## orthorhombic Cs2Rb4Ge2PbCl12 in Pbcn, No. 60
ML-r²SCAN+rVV10 results
electron effective mass for density of states calculations: 2.16 mₑ

## hexagonal HfS (hafnium monosulfide) in P-6m2, No. 187
ML-DFT (r2SCAN) results
atomization energy per atom with SOC: 6.22 eV atom⁻¹

## monoclinic NaLiSb2S4 in C2, No. 5
ML-hybrid DFT (HSE06) results
estimated lowest direct bandgap including spin-orbit interaction: 1.52 eV

## trigonal BaIn3AgAu6 in P3m1, No. 156
ML-DFT (r2SCAN) results
reflectivity (450 nm): 63.8 %

## Ba2YScS5 in Cmc21
ML-r²SCAN+rVV10 results
stiffness matrix element C11: 107 GPa

## rhombohedral Ca2Ga12Si3SnB2 in R3m, No. 160
ML-DFT (r2SCAN) results
density: 4.93 g/cc

## orthorhombic Ca5RuNa6 in Cmmm, No. 65
ML-DFT (r2SCAN) results
imaginary dielectric function ε_2 (interband only) at 1 eV: 24.0

## monoclinic K2Mn2Te3 in C2/c, No. 15
ML-DFT (r2SCAN) results
B/G: 2.08